Surrogate-model predictions

[estimated r2SCAN+rVV10] tetragonal FePt(101) deposited on tetragonal CuAu(110): work of interfacial separation = 2.99 J/m^2
[estimated r2SCAN+rVV10] cubic PtAl(100) deposited on tetragonal Ti5Si4(101): work of interfacial separation = 3.07 J/m^2
[estimated r2SCAN+rVV10] CrB-type NiB(010) deposited on orthorhombic Ir3Si4(100): work of interfacial separation = 2.86 J/m^2
[estimated r2SCAN+rVV10] P42/mnm MoO2(101) on P-6m2 NbN(10-10): work of interfacial separation = 2.19 J/m^2
[estimated r2SCAN+rVV10] Cmcm TaB(010) on I-42d CuAlSe2(101) (remark: this method failed a lab check: work of separation): work of interfacial separation = 2.62 J/m^2
[estimated r2SCAN+rVV10] fcc Pd(110) deposited on monoclinic ZnSiO3(110) (remark: this method failed a lab check: work of separation): work of interfacial separation = 1.24 J/m^2
[estimated r2SCAN+rVV10] hexagonal PbI2(0001) [4H polytype] deposited on rock-salt KH(110): work of interfacial separation = 0.2 J/m^2
[estimated r2SCAN+rVV10] hcp Lu(0001) deposited on tetragonal MgSiAs2(100) (remark: this method failed a lab check: work of separation): work of interfacial separation = 2.64 J/m^2
[estimated r2SCAN+rVV10] antifluorite Rh2P(111) deposited on scheelite-type CaZnF4(112) (remark: this method failed a lab check: work of separation): work of interfacial separation = 0.77 J/m^2
[estimated r2SCAN+rVV10] orthorhombic Pd3Te2(010) deposited on orthorhombic TiGe2(111): work of interfacial separation = 1.95 J/m^2
[estimated r2SCAN+rVV10] fcc Au(100) deposited on orthorhombic RbO(011) (remark: this method failed a lab check: work of separation): work of interfacial separation = 0.6 J/m^2
[estimated r2SCAN+rVV10] monoclinic MoO2(10-1) deposited on tetragonal AgInSe2(101) (remark: this method failed a lab check: work of separation): work of interfacial separation = 0.63 J/m^2